crystal  space group  case  functional  remark  result
CaSc2O4  Fd-3m  -  ML-DFT-r2SCAN  -  high-frequency relative permittivity 3.78
Re(0001)/Ti₂O₃(01-12) junction  -  -  ML-r2SCAN+rVV10  this method failed a lab check  W_sep 2.66 J/m2
rhombohedral LaLi₃Se₃  #148  -  ML-DFT-r2SCAN  -  static dielectric constant ε0 10.8
monoclinic Lu₃V₃SbWO₁₇  #11  (010) facet, from the bulk band edges  ML-DFT-r2SCAN  -  ionization potential (IP) 5.75 eV
NbIr₃(110)/InF₃(10-14) junction  -  -  ML-r2SCAN+rVV10  this method failed a lab check  W_sep 2.13 J/m2
rhombohedral Hf₅Pt₂Cu₃In₃Pb₂  #146  -  ML-r2SCAN+rVV10  -  predicted electronic band gap 0.14 eV
double perovskite Ba₂CoMoO₆  -  -  ML-r2SCAN+U and HSE06  -  high-frequency relative permittivity 4.92
Ca8Ag2Al  C2/m  Ag and Ca on each other's sites, charge: 0  ML-DFT-r2SCAN  -  site-exchange energy for two neighboring atoms 1.12 eV
orthorhombic Ba₂PdGe  #38  (113) facet  ML-RPBE  -  adsorption energy of atomic nitrogen at the GGA-RPBE level -0.19 eV
rhombohedral Pb₃AcRhO₆  #167  -  ML-DFT-r2SCAN  -  hole effective mass mh* 2.50 m_e
amorphous SiO2/HfO2 with an oxide layer of 50% Ga and 50% Sc  -  -  ML-DFT-r2SCAN  a learned potential made the glass; this method failed a lab check; the HfO2 is largely crystalline  ΔVth -0.034 V
tetragonal RbClO₄  #88  V_O center  ML-DFT-HSE06  further charges may be stable  (0/+) donor level above the valence band 1.48 eV
Ba4Sr2Ga3Br3O9  P-1  -  ML-r2SCAN and r2SCAN+rVV10  -  high-frequency relative permittivity 3.45
Pb8La6OBr32  R-3  -  ML-DFT-r2SCAN  -  effective mass of electrons 14.5 m_e
triclinic Ca₂Tm₉Al₁₅Ga₄O₄₄  #2  -  ML-DFT-r2SCAN  -  effective mass of electrons 0.47 m_e
tetragonal BaSr₂Zn₂₁O₂₄  #119  -  ML-r2SCAN+U  -  shear modulus μ 37.8 GPa
amorphous Sc0.6Mg0.4O1.3 on monolayer WSe2  -  -  ML-r2SCAN with hybrid band edges  a learned potential made the glass; this method failed a lab check  conduction-band offset (Sc₀.₆Mg₀.₄O₁.₃ minus WSe₂) 2.42 eV
tetragonal Li₂AlNi₂  #99  -  ML-DFT-r2SCAN  -  electron-phonon resistivity at 300 K 8.7 μΩ cm
triclinic (B₂As₃H₁₂)(BF₄)  #1  -  ML-DFT-HSE06  -  predicted electronic band gap 6.12 eV
hexagonal Ti₆MnSb₂  #189  -  ML-DFT-r2SCAN  -  predicted electronic band gap 0.00 eV
Fm-3m SrF2(111) on I4/mmm OsAl2(101)  -  -  ML-r2SCAN+rVV10 with HSE06 band edges  -  valence-band offset (SrF₂ minus OsAl₂) -6.62 eV
orthorhombic SrLaCo₆Sn₄Ge₂Au₂  #44  -  ML-DFT-r2SCAN  -  plasma frequency 2.37 eV
tetragonal BaGeO₃  #88  Oᵢ center, defect formation energy minimized over growth conditions  ML-r2SCAN with HSE06 band edges  further charges may be stable  formation energy with the Fermi level at midgap 2.24 eV
tetragonal Sc₄Al₄Cu₃Ir₂Au₅  #139  -  ML-DFT-r2SCAN  -  plasma frequency 4.08 eV
orthorhombic Sr₃Ag₉In₂  #71  -  ML-DFT-r2SCAN  -  shear modulus μ 19.0 GPa
orthorhombic Sr₃TeSe₂  #71  -  ML-r2SCAN+rVV10  -  effective mass of electrons 0.38 m_e
Hf₅Ga₃/CdSe(0001)  -  -  ML-DFT-r2SCAN  -  interfacial energy σ -0.48 J/m2
ZnS₀.₀₆₂₅Se₀.₈₁₂₅Te₀.₁₂₅/Al₀.₅₆₂₅Ga₀.₄₃₇₅As₀.₆₈₇₅P₀.₃₁₂₅ interface (substrate: AlAs₀.₇₅P₀.₂₅(110))  -  -  ML-HSE06 + SOC  this method failed a lab check  conduction-band offset (Al₀.₅₆₂₅Ga₀.₄₃₇₅As₀.₆₈₇₅P₀.₃₁₂₅ minus ZnS₀.₀₆₂₅Se₀.₈₁₂₅Te₀.₁₂₅) 0.18 eV
LuRh₂(100) contact on MgSe₂(100)  -  -  ML-r2SCAN+rVV10 with HSE06 band edges  this method failed a lab check  Schottky barrier height for electrons 1.36 eV
SrZrO₃/LaInO₃ interface (substrate: PbSnO₃(001))  -  -  an ML model of a dielectric-dependent hybrid + SOC  this method failed a lab check  conduction-band offset (LaInO₃ minus SrZrO₃) -0.37 eV
La2Zr2O7  Fd-3m  Nb on Zr's site, in the growth that favours it most  ML-r2SCAN with HSE06 band edges  further charges may be stable  formation energy with the Fermi level at midgap -0.42 eV
orthorhombic ZnP₂  #33  (100) facet, from the bulk band edges  ML-DFT-HSE06  -  ionization potential (IP) 5.25 eV